# Surrogate-model predictions (not first-principles results)

| Crystal | Symmetry | System | Functional | Remark | Result |
|---|---|---|---|---|---|
| orthorhombic CdTlSbO | Fmmm | - | ML-DFT-HSE06 | - | predicted band gap 0.0 eV |
| La3Mg3Ni2Al | P-62m | neutral Al vacancy, Al-rich | ML-DFT-r2SCAN | - | defect formation energy 1.5 eV |
| Ba7Mg2Au2 | Cmmm | - | ML-DFT-r2SCAN | - | shear modulus 7 GPa |
| SrGe7N10 | Pc | Li on Sr's site | ML-r2SCAN with HSE06 band edges | further charges may be stable | transition level above valence band (0/-1) 1.0 eV |
| cubic dilithium sulfide | Fm-3m | (111) slab | ML-RPBE | - | adsorption energy of H by RPBE 2.0 eV |
| hexagonal Hf2B2Ir | P-6m2 | - | ML-DFT-r2SCAN | - | phonon-limited resistivity at 300 K 36 μΩ cm |
| hexagonal KAl2La3 | P6/mmm | (20-21) slab | ML-r2SCAN+rVV10 | - | surface energy 0.7 J/m2 |
| Mg2InSbTe2 | P63mc | - | ML-r2SCAN+rVV10 | - | mean electron mass 0.18 m_e |
| I-42d AgGaSe2(101) on Fm-3m ZrO2(111) | - | - | ML-r2SCAN+rVV10 with HSE06 band edges | - | valence offset (film less substrate) 2.6 eV |
| amorphous In-W-Zr-O (cation ratio In:W:Zr = 78:16:6) | - | - | ML-DFT-r2SCAN | a learned potential made the glass | static dielectric constant 18 |
| monoclinic Ni4PdAu | C2 | - | ML-DFT-r2SCAN | - | predicted band gap 0.0 eV |
| amorphous Y56Mg31N13 oxide | - | - | ML-r2SCAN+rVV10 | a learned potential made the glass | formation energy -3.4 eV/atom |